formula	space group	method	result
SrFe2(NbO4)2	P21/c, #14	ML-r²SCAN+U	volumetric mass density 5.0 g/cm³
Zr3WRu4 intermetallic	R-3m, #166	ML-r²SCAN	abs. cross section per particle volume (small sphere in water, 700–1350 nm) 4.3 μm²/μm³